Estimates for ideal, clean interfaces

* RuAl(110) on TaN-ended TaN(10−11) (tungsten carbide structure): ML-r2SCAN+rVV10 (remark: this method has passed no lab check, and failed one on pairs that react) ideal work of separation 3.82 J/m^2
* K (110)/CaMoO4 (001) (scheelite type) stack: ML-r2SCAN+rVV10 (remark: this method failed a lab check: a work of adhesion's change between two substrates) ideal work of separation 0.64 J/m^2
* cubic Mo3Si (110)/bixbyite Lu2O3 (110) interface: ML-r2SCAN+rVV10 (remark: this method failed a lab check: work of separation) ideal work of separation 2.24 J/m^2
* Al3Sc (111)/Mo-ended MoB2 (0001) (rhombohedral MoB2 type) stack: ML-r2SCAN+rVV10 (remark: this method has passed no lab check, and failed one on pairs that react) ideal work of separation 3.92 J/m^2
* cubic ZrB12 (100)/hexagonal Mg (0001) interface: ML-r2SCAN+rVV10 ideal work of separation 2.47 J/m^2
* D03 Fe3Si (110)/orthorhombic FeB (210) interface: ML-r2SCAN+rVV10 ideal work of separation 4.24 J/m^2
* hexagonal LaZn5 (10-10)/orthorhombic Ru4Si3 (010) interface: ML-r2SCAN+rVV10 ideal work of separation 2.78 J/m^2
* tetragonal Pt2Si (100)/rhombohedral PdCoO2 (0001) interface: ML-r2SCAN+rVV10 ideal work of separation 4.21 J/m^2
* Fd-3m YNi2(111) on I4/mmm MoSi2(110): ML-r2SCAN+rVV10 ideal work of separation 3.31 J/m^2
* cubic FeNi3 (100)/cubic AuZn (100) interface: ML-r2SCAN+rVV10 ideal work of separation 3.72 J/m^2
* P63/mmc AgAlO2(10-10) on P-3m1 Ba3MgNb2O9(10-12): ML-r2SCAN+rVV10 ideal work of separation 1.15 J/m^2
* cubic CoSi (110)/cubic Sc3InN (110) interface: ML-r2SCAN+rVV10 ideal work of separation 3.03 J/m^2
* cubic YbHg (110)/cubic HfW2 (111) interface: ML-r2SCAN+rVV10 ideal work of separation 2.99 J/m^2
* Pm-3m ZrRh3(110) on P-62m TaN(10-11): ML-r2SCAN+rVV10 ideal work of separation 3.79 J/m^2
* hexagonal Mo2GaC (0001)/cubic NiAl (111) interface: ML-r2SCAN+rVV10 ideal work of separation 4.6 J/m^2
* orthorhombic PbO (100)/trigonal CaMg2Bi2 (0001) interface: ML-r2SCAN+rVV10 ideal work of separation 0.37 J/m^2
* hexagonal BN (0001)/tetragonal Ba2TiSi2O8 (100) interface: ML-r2SCAN+rVV10 ideal work of separation 0.31 J/m^2
* cubic BaNbO3 (100)/tetragonal TaMoN (001) interface: ML-r2SCAN+rVV10 ideal work of separation 1.52 J/m^2
* Ni (001)/ScPO4 (100) (zircon type) stack: ML-r2SCAN+rVV10 (remark: this method failed a lab check: a work of adhesion's change between two substrates) ideal work of separation 0.92 J/m^2
* hexagonal Sr (0001)/hexagonal WSe2 (0001) interface: ML-r2SCAN+rVV10 (remark: this method failed a lab check: work of separation) ideal work of separation 0.9 J/m^2
* I4/mmm TiH2(101) on Pm-3m TmAu(110): ML-r2SCAN+rVV10 ideal work of separation 1.94 J/m^2
* cubic SrMg (110)/full-Heusler Co2MnAl (100) interface: ML-r2SCAN+rVV10 ideal work of separation 2.44 J/m^2
* cubic PbSe (111)/hexagonal Si3N4 (10-10) interface: ML-r2SCAN+rVV10 ideal work of separation 1.64 J/m^2
* Pm-3m YB6(110) on Pm-3m TaIr3(100): ML-r2SCAN+rVV10 ideal work of separation 4.41 J/m^2
* I4/m Ti5Te4(100) on P6/mmm HfB2(11-20): ML-r2SCAN+rVV10 ideal work of separation 1.19 J/m^2
* face-centered cubic Rh (111)/rhombohedral Ni3Se2 (01-12) interface: ML-r2SCAN+rVV10 ideal work of separation 2.17 J/m^2
* cubic MgAg (111)/trigonal MgBr2 (0001) interface: ML-r2SCAN+rVV10 (remark: this method failed a lab check: work of separation) ideal work of separation 0.21 J/m^2
* I41/amd YSi2(001) on F-43m ScPtSb(100): ML-r2SCAN+rVV10 (remark: this method failed a lab check: work of separation) ideal work of separation 2.13 J/m^2
* orthorhombic HfGeTe4 (010)/orthorhombic ScAlN2 (110) [wurtzite (10-10)] interface: ML-r2SCAN+rVV10 ideal work of separation 0.43 J/m^2
* I41/amd YSi2(103) on I41md TaP(103): ML-r2SCAN+rVV10 ideal work of separation 1.98 J/m^2
* Pm-3m VTc(111) on I4/mmm TiGa3(112): ML-r2SCAN+rVV10 ideal work of separation 4.1 J/m^2
* cubic Pd3Sn (110)/orthorhombic BaB2Se6 (001) interface: ML-r2SCAN+rVV10 (remark: this method failed a lab check: work of separation) ideal work of separation 1.3 J/m^2